In₀.₈₁₂₅Ga₀.₁₈₇₅As₀.₉₃₇₅Sb₀.₀₆₂₅/InP heterojunction on a (001) InAs substrate | ML-HSE06 + spin-orbit coupling (remark: this method failed a lab check) | conduction band offset ΔEc (positive if lower in the first layer) 0.5 eV
(11̄0)-oriented triclinic KAg₂₃Se₈F₈ surface (space group P1) | ML-r2SCAN | specific surface energy 0.3 J m⁻²
rhombohedral Zr₃TiRe₅ (space group R3̄) | ML-r2SCAN | K0 241 GPa
C13H18P4Zn (space group F-43m) | ML-HSE06 | predicted electronic band gap 4.4 eV
(0001)-oriented trigonal Pd₂Ga₇ surface (space group P3̄1m) | ML-RPBE | hydrogen adsorption energy calculated with the RPBE functional 0.2 eV
hexagonal RbCa₃Ge₅ (space group P6₃/m), Ca vacancy diffusion, path: the easiest | ML-r2SCAN on a learned potential's paths | diffusion energy barrier 0.9 eV
K2PrSbS4 (space group C2), neutral Pr vacancy, Pr-rich | ML-r2SCAN | defect formation energy 8.1 eV
monolayer GaS on ZrN(100) | ML-r2SCAN+rVV10 | unrelaxed work of separation W_sep 1.5 J m⁻²
Sr2ZrCo2Ir11 (space group R-3), (21-31) surface | ML-r2SCAN | work function 3.9 eV
amorphous Sb51Ge25In24 oxide | ML-r2SCAN+rVV10 (remark: a learned potential made the glass) | elastic modulus 85 GPa
Mg(101̄0) contact to 1L-GaS | ML-r2SCAN+rVV10 with HSE06 band edges (remark: this method failed a lab check) | Schottky barrier height for electrons 0.3 eV
platinum, dilute P solute | ML-r2SCAN | heat of solution ΔH_sol from the pure element 0.4 eV
amorphous Si29As11Te48Se12 | ML-r2SCAN+D3 (remark: a learned potential made the glass) | ΔE_form 0.0 eV per atom
IrRu–a-HfO₂ interface, interfacial oxygen 4.5 nm⁻² | ML-r2SCAN (remark: a learned potential made the glass; this method failed a lab check) | WF_eff 5.2 eV
hexagonal CaLi₃Al₂ (space group P6/mmm) | ML-r2SCAN | elastic shear modulus 25 GPa
Ca5GeP2 (space group C2/c) | ML-r2SCAN+rVV10 | elastic shear modulus 26 GPa